Within ML-r2SCAN, In₂AuPd₈ (C2/m, No. 12) is found to have a bulk modulus K of 162 GPa.
the interface between AuZn and a-Al₂O₃ was studied in ML-r2SCAN (remark: a learned potential made the glass), where its unrelaxed work of separation equals 0.90 J m⁻².
Within ML-r2SCAN, AsSO₅ (P1̄, No. 2) (temperature: 300) is found to have a direction-averaged phonon thermal conductivity of the isotopically pure crystal at room temperature from the Boltzmann transport equation with r2SCAN of 2.97 W/mK.
Within ML-r2SCAN+rVV10, amorphous C53Si20N27 at 3.075 g/cm³ (remark: a learned potential made the glass) is found to have a modulus of elasticity of 365 GPa.
Within ML-r2SCAN on a learned potential's paths, interstitial manganese diffusion in HfMn₂O₄ (P4₃22, No. 95) (ion charge: 2, path: the easiest) is found to have a diffusion barrier of 0.82 eV.
Within ML-r2SCAN, Ru₉OsIr₃CuY (Pm, No. 6) is found to have a formation energy from the elements of -0.06 eV/atom.
Y₂WO₆ (yttrium oxytungstate) (I4̄2m, No. 121) was studied in ML-r2SCAN, where its hole mass equals 2.87 m_e.
Cd₂Ba₃Sb₂Se₈ (Pmc2₁, No. 26) was studied in ML-HSE06, where its ion-clamped dielectric constant equals 7.30.
Rh₄Ir₁₂Ca₃Sr (P422, No. 89) was studied in ML-r2SCAN, where its resistivity ρ at 300 K equals 66 μΩ-cm.
Within ML-r2SCAN, quasi-harmonic to first order, Ca23CrSn4O32 (P2/m) is found to have an αV/3 at room temperature (r2SCAN) of 10.8 ppm/K.
SnSe₇(021) surface (P2, No. 3) (from the bulk band edges) was studied in ML-HSE06, where its ionization potential equals 5.82 eV.
A single niobium impurity atom in Bi (elemental bismuth) (R3̄m, No. 166) was studied in ML-r2SCAN+rVV10, where its heat of solution ΔH_sol from the pure element equals 2.59 eV.